Estimates, from a fitted model

Columns: ML-estimated formation enthalpy [eV/atom]; ML-estimated mean atomic volume [Å³]
In7S10 (space group #155) -0.74 23.7
PN -0.02 13.00
AsGeS -0.29 23.8
Yb3Fe5NiO13 -2.37 11.23
ReTl2Br6 -0.73 30.5
Nd4Eu2Ru3S14 -1.66 20.7
BaKN -0.33 26.8
Al2BF9 -3.67 11.27
FeNd3BaK3F17 -3.73 15.31
Ir2Hg5 0.08 20.3
NdClS -2.54 23.5
HfCs2Br6 -1.98 35.5
Pd2NCl -0.06 16.38
Pt2Zr -1.02 17.01
GdCeO3 -3.81 15.15
NdSeF -3.16 19.45